Estimates from a network trained on simulations for real and hypothetical materials (not first-principles results).

Within ML-r²SCAN, hexagonal BaPd4Zn6 [P-6m2, no. 187] is found to have an imaginary part of the interband dielectric function at 0.5 eV of 106.